Surrogate-model predictions

Within surrogate r2SCAN+rVV10, a TiSi(001)/WN(0001) junction is found to have a W_sep of 5.14 J/m^2.
P6/mmm NdGa2(0001) on I4/mmm TiAl3(112) was studied in surrogate r2SCAN+rVV10, where its W_sep equals 2.53 J/m^2.
a Ru(10-11)/CaMoO4(001) junction was studied in surrogate r2SCAN+rVV10 (remark: this method failed a lab check: work of separation), where its W_sep equals 1.51 J/m^2.
Within surrogate r2SCAN+rVV10, Na(110) on top of MgTiO3(10−14) (remark: this method failed a lab check: a work of adhesion's change between two substrates) is found to have a W_sep of 0.65 J/m^2.
Within surrogate r2SCAN+rVV10, Tl(0001) on MoN(0001) (δ-MoN structure) (remark: this method has passed no lab check, and failed one on pairs that react) is found to have a W_sep of 1.34 J/m^2.
a Ni2In3(10-10)/PtSi(011) junction was studied in surrogate r2SCAN+rVV10, where its W_sep equals 2.48 J/m^2.
an Ag(111)/KZnF3(110) junction was studied in surrogate r2SCAN+rVV10 (remark: this method failed a lab check: work of separation), where its W_sep equals 0.48 J/m^2.
a Pt2Si3(0001)/Pt3Ge2(100) junction was studied in surrogate r2SCAN+rVV10, where its W_sep equals 3.22 J/m^2.
Within surrogate r2SCAN+rVV10, a ZrGe2(021)/Pb2ZrTiO6(100) [perovskite (110)] junction (remark: this method failed a lab check: work of separation) is found to have a W_sep of 1.06 J/m^2.
Within surrogate r2SCAN+rVV10, Im-3m Li(110) on Pm-3m ErMg(110) is found to have a W_sep of 1.41 J/m^2.
Within surrogate r2SCAN+rVV10, a MoO3(100)/SrV2O6(001) junction is found to have a W_sep of 0.19 J/m^2.
an InGaSb2(001) [zincblende (100)]/NaF(100) junction was studied in surrogate r2SCAN+rVV10, where its W_sep equals 0.36 J/m^2.